Machine-learning estimates, not calculations

A complex of W substituting for Hf and Sr substituting for Zr (W(Hf)–Sr(Zr)) in ordered Hf₀.₅Zr₀.₅O₂ (Pc) (compositionally ordered alloy) was studied in estimated HSE06 (remark: shallow levels aren't counted), where its (3-/4-) level relative to the valence band maximum equals 5.2 eV.